Approximate values: calculated results with some random noise added.

For a system consisting of the Ge-Al pair (GeLa–AlLa) in hexagonal lanthanum oxide, the approximate HSE06 Eb for Al_La[0] + Ge_La[3−] -> (Al_La-Ge_La)[3−] (positive = bound) is 0.85 eV.
The CBO (InAs relative to In₀.₁₂₅Ga₀.₈₇₅As₀.₀₆₂₅Sb₀.₉₃₇₅) that approximate HSE06+SOC assigns to an In₀.₁₂₅Ga₀.₈₇₅As₀.₀₆₂₅Sb₀.₉₃₇₅/InAs heterostructure, pseudomorphic on InAs(001) is about -0.9 eV.
The entry for tetragonal SrMoO₄(101)/trigonal Ag₂BaS₂(10-11) records the approximate r2SCAN+rVV10 with HSE06 band edges CBO (SrMoO₄ relative to Ag₂BaS₂) as 0.2 eV.
In the case of the Cd-Cd pair (CdIn–CdIn) in zincblende indium phosphide (remark: the host may rearrange around Cd_In–Cd_In(0)), the Eb for neutral pair from neutral constituents (positive = bound) from approximate HSE06 is 0.25 eV.
The approximate HSE06 prediction for the Eb for n-type limit, EF = Ec (positive = bound) of Ca on Hf's site next to Ta on Hf's site in monoclinic HfO2 (P21/c) is about -0.2 eV.
The value we adopt for the approximate r2SCAN ΔE relative to the closest pair (lowest found, q = +2, d = 4.37 Å) of the Zr-Hf pair (ZrAl–HfAl) in wurtzite aluminum nitride (P6₃mc, no. 186) is -0.09 eV.
